Surrogate-model predictions

Sc(0001) on Ta2Si(101) (CuAl2 structure) by ML-r2SCAN+rVV10 (remark: this method has passed no lab check, and failed one on pairs that react) -> work of separation 3.5 J/m²
P6₃/mmc PdTe(10-11) grown on P6/mmm TiB₂(10-11) by ML-r2SCAN+rVV10 -> work of separation 2.1 J/m²
P3₁21 BiPO₄(10-10) grown on I4₁/amd TbVO₄(100) by ML-r2SCAN+rVV10 -> work of separation 1 J/m²
Fm-3m CaS(100) grown on Pnma GdScO₃(001) by ML-r2SCAN+rVV10 -> work of separation 0.9 J/m²
Fm-3m BaO(100) grown on P-31m SrSb₂O₆(10-12) by ML-r2SCAN+rVV10 -> work of separation 1.1 J/m²
Rh(001) on MoN(10−10) (δ-MoN structure) by ML-r2SCAN+rVV10 (remark: this method has passed no lab check, and failed one on pairs that react) -> work of separation 3.8 J/m²
P2₁/c MoO₂(100) grown on Im-3m Cr(100) by ML-r2SCAN+rVV10 -> work of separation 2.5 J/m²
P-6m2 WC(10-10) grown on P-4m2 HgCdTe₂(112) [zincblende (110)] by ML-r2SCAN+rVV10 (remark: this method failed a lab check: work of separation) -> work of separation 0.8 J/m²
Ca(001)/LaAlO₃(10−14) by ML-r2SCAN+rVV10 (remark: this method failed a lab check: a work of adhesion's change between two substrates) -> work of separation 1.2 J/m²
P6322 Ni3N(10-11) on Fm-3m Pb(110) by ML-r2SCAN+rVV10 -> work of separation 2.6 J/m²
Cmcm TiSi₂(010) grown on Pm-3m Ni₃Si(110) by ML-r2SCAN+rVV10 -> work of separation 5.1 J/m²
Zn(0001) on SrMoO4(112) (scheelite structure) by ML-r2SCAN+rVV10 (remark: this method failed a lab check: a work of adhesion's change between two substrates) -> work of separation 0.4 J/m²
P4/mbm Ta₃B₂(100) grown on Fd-3m Si(110) by ML-r2SCAN+rVV10 (remark: this method failed a lab check: work of separation) -> work of separation 3.6 J/m²
P2₁/c MoO₂(010) grown on Pm-3m SrTl(100) by ML-r2SCAN+rVV10 -> work of separation 2.2 J/m²
Cmcm LaRh(111) grown on Fm-3m Pt(110) by ML-r2SCAN+rVV10 -> work of separation 4.2 J/m²
C2 Ni₅Ge₃(100) grown on Pm-3n V₃Si(110) by ML-r2SCAN+rVV10 -> work of separation 5.1 J/m²
Fm-3m Ac(111) grown on Fm-3m Pt(110) by ML-r2SCAN+rVV10 -> work of separation 4.7 J/m²
Fm-3m TaN(100) on Pnma SrCaSn(100) by ML-r2SCAN+rVV10 (remark: this method failed a lab check: work of separation) -> work of separation 0.9 J/m²
Cmcm CrB(010) grown on I-42d AgGaTe₂(101) by ML-r2SCAN+rVV10 (remark: this method failed a lab check: work of separation) -> work of separation 2.4 J/m²
Cmcm LaRh(001) grown on C2/m TaAs₂(20-1) by ML-r2SCAN+rVV10 -> work of separation 2.4 J/m²
Pm-3m Cu₃Au(111) grown on P2₁2₁2₁ ZnO₂H₂(001) by ML-r2SCAN+rVV10 (remark: this method failed a lab check: work of separation) -> work of separation 1.2 J/m²
P4₂/mnm MoO₂(100) grown on P6₄22 TaSi₂(0001) by ML-r2SCAN+rVV10 -> work of separation 2.2 J/m²
P-6m2 ZrTe(10-10) grown on P6₃/mmc BN(0001) by ML-r2SCAN+rVV10 (remark: this method failed a lab check: work of separation) -> work of separation 0.3 J/m²
P-4m2 HgCdTe₂(100) [zincblende (110)] grown on Pbam Bi₂Al₄O₉(100) by ML-r2SCAN+rVV10 -> work of separation 0.2 J/m²
Fm-3m Al(100) grown on I4/mcm Ni₂B(101) by ML-r2SCAN+rVV10 -> work of separation 4 J/m²
P4/mbm Nb₃Si₂(110) grown on P6₃/mmc Sm(0001) by ML-r2SCAN+rVV10 -> work of separation 3.4 J/m²
I4₁/amd Sn(110) grown on P2₁/c As₂Se₃(010) by ML-r2SCAN+rVV10 (remark: this method failed a lab check: work of separation) -> work of separation 0.4 J/m²
P63/mmc Ti3Al(10-10) on P-3m1 TiS2(0001) by ML-r2SCAN+rVV10 (remark: this method failed a lab check: work of separation) -> work of separation 3 J/m²
I-42d AgGaTe2(110) on F-43m CdSe(110) by ML-r2SCAN+rVV10 -> work of separation 0.8 J/m²
Pm-3m TiRe(100) grown on Cc Cu₂GeSe₃(010) by ML-r2SCAN+rVV10 (remark: this method failed a lab check: work of separation) -> work of separation 3.3 J/m²
Pm-3m FeNi₃(111) grown on I4/mmm NbPd₃(112) by ML-r2SCAN+rVV10 -> work of separation 4.2 J/m²
I-42d AgGaS₂(101) grown on P4₂/mnm FeGa₃(101) by ML-r2SCAN+rVV10 -> work of separation 1.4 J/m²